Within ML-r2SCAN+rVV10, Fm-3m LiCl(100) on Fm-3m Ag(111) (remark: this method failed a lab check) is found to have a separation work of 0.44 J m-2. Interstitial Cd in cadmium metatitanate (CdTiO3) (R-3, No. 148) was studied in ML-HSE (remark: further charges may be stable), where its (1+/0) CTL above the VBM equals 3.71 eV. Within ML-r2SCAN with HSE06 band edges, Te vacancy in Pb2Te3O8 (Cmcm) (in the growth that favours it most) (remark: further charges may be stable) is found to have a ΔHf (EF = E_VBM + Eg/2) of 2.68 eV. Within ML-r2SCAN+rVV10 with HSE06 band edges, Pb(001) on TiO2-ended BaTiO3(001) (cubic perovskite structure) is found to have a Schottky barrier to the conduction band of 0.03 eV. Sr5W2N7 (P-1, No. 2) was studied in ML-r²SCAN, where its static dielectric constant κ equals 13.4. Within ML-r²SCAN, the (110) surface of Hf5Zr5Si4Ge2Sb2 (Fm-3m) is found to have a vacuum work function of 3.94 eV. Within ML-r2SCAN+rVV10, a neutral K vacancy in K3ErCl6 (P21/c) (K-rich) is found to have an E_form of 6.04 eV. Within ML-r²SCAN, YPdGe (P63/mmc) is found to have a predicted bandgap of 0.00 eV. a-Si20.8La16.4Sr2.8O42N18 was studied in an ML model of a learned potential, where its mass per unit volume equals 4.60 g/cc. RbCrCu3BiF12 (0001) (R3m, No. 160) (from the bulk band edges) was studied in ML-r2SCAN+U, where its ionization potential equals 5.11 eV. Within ML-r²SCAN, a-La-Ta-Hf-O (cation ratio La:Ta:Hf = 62:31:7) (remark: a learned potential made the glass) is found to have a static dielectric constant of 22.8. Within ML-r2SCAN+rVV10, C14H9AuN2 (P42/nmc) is found to have a CBM effective mass of 2.9 m₀. largely disordered Hf3Cr on amorphous ZrO2 with 2 O/nm² between them was studied in ML-r²SCAN (remark: a learned potential made the glass), where its unrelaxed work of adhesion equals 4.47 J m-2. A neutral missing Cr atom in chromium monoboride (CrB) (Pnma, No. 62) (chromium-rich environment) was studied in ML-r²SCAN, where its E_form equals 2.54 eV. Within ML-r²SCAN, LaRu2Si (R-3m, No. 166) is found to have a ΔHf of -0.55 eV/atom. the fluorite-structured lead fluoride (111)–niobium(110) interface was studied in ML-r2SCAN+rVV10 (remark: this method failed a lab check), where its ideal work of separation (W_sep) equals 1.42 J m-2. Within ML-r²SCAN, Ta4B3 (C2/m, No. 12) is found to have a bare plasma frequency ωpl of 4.70 eV. amorphous SiO2/HfO2 with a mixed-oxide dipole layer (75% Na, 25% Lu) was studied in ML-r²SCAN (remark: a learned potential made the glass; this method failed a lab check; the HfO2 is largely crystalline), where its gate threshold voltage shift equals -1.337 V. Within ML-r²SCAN, tungsten-calcium-copper-titanium amorphous alloy (59 at.% W, 19 at.% Ca, 16 at.% Cu and 6 at.% Ti) (remark: a learned potential made the glass; the modulus is about 15% above a fully relaxed glass's) is found to have a Young modulus of 83 GPa. Within ML-r²SCAN, a-Ba-Ti-Ge-O (cation ratio Ba:Ti:Ge = 43:37:20) (remark: a learned potential made the glass) is found to have a static dielectric constant of 14.1. Within ML-r2SCAN+D4, Sc6SbS5 (C2/m) is found to have a bulk modulus of 96 GPa. amorphous Zn38Bi33Sn17Sb12 oxide was studied in ML-r2SCAN+rVV10 (remark: a learned potential made the glass), where its density (d) equals 7.09 g/cc. Within ML-r2SCAN with HSE06 band edges, a Cl atom occupying an O lattice site in indium orthoniobate (InNbO4) (P2/c, No. 13) (remark: further charges may be stable) is found to have a (1+/0) CTL above the VBM of 3.95 eV. Within ML-r²SCAN, Hf3Sn10O24 (P1) is found to have a high-frequency dielectric constant ε∞ of 4.82.